Predictions of a model fitted to DFT for possibly hypothetical materials.

formula	symmetry	case	method	remark	result
Na0.5K0.5TaO3/YGaO3 heterojunction, strained to LaScO3 (001)	-	-	an ML model of a dielectric-dependent hybrid+SOC	this method failed a lab check	electron barrier from the first layer into the second 1.58 eV
ScZnB5O10	P-3m1	-	ML-HSE06	-	electronic permittivity 2.93
Pb(111) on BaF2(110) (fluorite structure)	-	-	ML-r2SCAN+rVV10 with HSE06 band edges	-	electron barrier 3.76 eV
ML arsenene supported on HfSiS	-	-	ML-r2SCAN+rVV10	-	unrelaxed work of separation 0.27 J/m²
Hg in Cu at 750 K	-	-	ML-r²SCAN	-	free energy of segregation to grain boundaries -0.52 eV
(100)-oriented Ba2Mg3 surface	Fdd2	-	ML-r²SCAN	-	work function 2.54 eV
Ti8FeAg3	P4/mmm	-	ML-r²SCAN	-	resistivity at 300 K 30.0 μΩ cm
Fr3Nb2TaO6F6	P2/c	-	ML-r²SCAN	-	static dielectric constant 28.0
amorphous Hf0.84B0.16O1.92	-	-	ML-r2SCAN+rVV10	a learned potential made the glass	density 8.61 g/cm³
gallium arsenide–a-Hf0.8Si0.2O1.71N0.19 interface	-	-	ML-r2SCAN with hybrid band edges	a learned potential made the glass; this method failed a lab check	electron barrier 2.12 eV
amorphous Ge16S11Si14Te59	-	-	ML-r2SCAN+D3	a learned potential made the glass	formation energy -0.05 eV/atom
LaZn3As3	Ama2	La interstitial (La_i), under the most favorable growth conditions for the defect	ML-r2SCAN with HSE06 band edges	further charges may be stable	formation energy with Fermi level in mid gap 3.59 eV
P63/mmc LiNbO2(0001) on Cmce Bi2TeO6(010)	-	-	ML-r2SCAN+rVV10	this method failed a lab check	work of separation 1.42 J/m²
FeCo3In2	P4/mmm	(100) surface	ML-r²SCAN	-	work function 4.12 eV
(001)-oriented Mg7Zn5O12 surface	P4/mmm	-	ML-r²SCAN	-	surface energy 0.91 J/m2
Tl3Ce2BiS6	C2/m	-	ML-HSE06	-	predicted band gap 2.14 eV